# Learned estimates of DFT results for possibly hypothetical materials (not calculations)

Li4Mg2GeSe2 [I-4m2], (001) surface by ML-DFT (r2SCAN) → valence band maximum below the vacuum level 3.28 eV
MgGdSbO5 [Pbam], (031) surface by ML-r2SCAN+U → valence band maximum below the vacuum level 6.29 eV
RbAgS$_{4}$ [P2$_{1}$2$_{1}$2$_{1}$, no. 19], (001) slab by ML-r2SCAN+rVV10 → valence band maximum below the vacuum level 4.29 eV
GeS$_{2}$ [P-3m1, no. 164], (0001) slab by ML-DFT (r2SCAN) → valence band maximum below the vacuum level 6.73 eV